Within ML-r2SCAN, monoclinic Al2Pd5Zr in P2/m, No. 10 is found to have a ΔHf of -0.82 eV atom⁻¹.

Within ML-r2SCAN+rVV10, rhombohedral KPrTe2 in R-3m, No. 166 (remark: without LO-TO splitting) is found to have a maximum zone-center phonon frequency (no LO-TO splitting) of 149 1/cm.

Within ML-r2SCAN+rVV10 with HSE06 band edges, tetragonal SnO(001) with a trigonal Ag2F(10-10) overlayer (remark: this method failed a lab check) is found to have a Schottky barrier Φn of -0.12 eV.

CdCr2SeTe3 in Imm2 was studied in ML-r2SCAN+rVV10, where its rigidity modulus equals 24.1 GPa.

Within ML-DD-RSH-CAM, Ni on Mg's site in MgGe2O5 in P-1 (remark: further charges may be stable) is found to have a (0/-1) level relative to the valence band maximum of 5.86 eV.

Within ML-HSE06, monoclinic CoFeO8Re2Zn2 in P2, No. 3 is found to have a high-frequency dielectric constant of 5.48.

trigonal H2NaNi4Rh3 in P-3m1, No. 164 was studied in ML-r2SCAN, where its ΔHf equals 0.02 eV atom⁻¹.

Within ML-r2SCAN, orthorhombic AsLa6P10Ti4 in Fmm2, No. 42 is found to have a compression modulus of 88 GPa.

The (1 0 -1) surface of monoclinic CuGa2N4V in Pm, No. 6 was studied in ML-r2SCAN, where its H adsorption energy (r2SCAN) equals -0.88 eV.

Within ML-HSE06 on a learned potential's paths, Te_i diffusion in monoclinic In2La3SbTe9 in C2/c, No. 15 (ion charge: -2, path: the easiest) is found to have a diffusion barrier of 0.52 eV.

melt-quenched amorphous H10Te90 (density 2.319 g/cm³) was studied in ML-r2SCAN (remark: a learned potential made the glass), where its static dielectric constant equals 32.2.

tetragonal Be5PoTe4 in I-4m2, No. 119 was studied in ML-r2SCAN+rVV10, where its rigidity modulus equals 41.5 GPa.

The point defect Cl_Se in monoclinic SSeSi in C2/m, No. 12 was studied in ML-HSE06 (remark: further charges may be stable), where its (0/-1) level relative to the valence band maximum equals 2.53 eV.

Within ML-r2SCAN, quasi-harmonic to first order, Lu2ClBr5 in F222 is found to have an average linear CTE at 300 K (r2SCAN) of 20.8 10⁻⁶/K.

rhombohedral Al2GeSe2Sn in R3, No. 146 was studied in ML-r2SCAN+rVV10, where its rigidity modulus equals 22.7 GPa.

Within ML-r2SCAN+rVV10 with HSE06 band edges, the HfSiS/MoSSe monolayer (Se side down) contact (remark: this method failed a lab check) is found to have a Schottky barrier Φn of 1.17 eV.